Estimates for ideal, clean interfaces

According to surrogate r²SCAN+rVV10, tetragonal KN3(001)/orthorhombic Zn2SnO4(001) [spinel (100)] has a work of separation W_sep of 0.6 J m⁻².
At the surrogate r²SCAN+rVV10 level, orthorhombic RbO(001)/tetragonal GeO2(110) shows a work of separation W_sep of 0.6 J m⁻².
At the surrogate r²SCAN+rVV10 level, cubic Ir(100)/cubic NaF(100) (remark: this method failed a lab check: work of separation) shows a work of separation W_sep of 0.4 J m⁻².
According to surrogate r²SCAN+rVV10, cubic HoTl(100)/tetragonal ZrSiS(001) has a work of separation W_sep of 1.9 J m⁻².
According to surrogate r²SCAN+rVV10, rhombohedral RbIO3(11-20)/tetragonal PdS(101) has a work of separation W_sep of 0.8 J m⁻².
At the surrogate r²SCAN+rVV10 level, cubic BaTe(100)/monoclinic HfZrO4(001) [ferroelectric hafnia (100)] shows a work of separation W_sep of 0.9 J m⁻².
At the surrogate r²SCAN+rVV10 level, Ca(111) on YB2(10−11) (remark: this method has passed no lab check, and failed one on pairs that react) shows a work of separation W_sep of 1.6 J m⁻².
At the surrogate r²SCAN+rVV10 level, L12 ThRh3(100)/tetragonal Ba3In2O6(001) (remark: this method failed a lab check: work of separation) shows a work of separation W_sep of 2 J m⁻².
According to surrogate r²SCAN+rVV10, cubic MgAg(111)/cubic BaSnO3(110) (remark: this method failed a lab check: work of separation) has a work of separation W_sep of 2 J m⁻².
According to surrogate r²SCAN+rVV10, Pa-3 PdSb2(100) on Fm-3m Th(100) has a work of separation W_sep of 2.4 J m⁻².
At the surrogate r²SCAN+rVV10 level, Cu3Au-type PaIr3(110)/cubic TiPtGe(110) (remark: this method failed a lab check: work of separation) shows a work of separation W_sep of 4.6 J m⁻².
At the surrogate r²SCAN+rVV10 level, antifluorite Mg2Si(111)/hexagonal SrIn2P2(0001) shows a work of separation W_sep of 1.1 J m⁻².
According to surrogate r²SCAN+rVV10, Pd(001) on NbO(110) (remark: this method has passed no lab check, and failed one on pairs that react) has a work of separation W_sep of 3.6 J m⁻².
According to surrogate r²SCAN+rVV10, tetragonal TiAl(001)/trigonal SrMg2As2(10-11) (remark: this method failed a lab check: work of separation) has a work of separation W_sep of 1.6 J m⁻².
At the surrogate r²SCAN+rVV10 level, orthorhombic BaI2(100)/rock-salt CdO(100) shows a work of separation W_sep of 0.3 J m⁻².
At the surrogate r²SCAN+rVV10 level, rutile RuO2(101)/tetragonal TiH2(101) shows a work of separation W_sep of 4.3 J m⁻².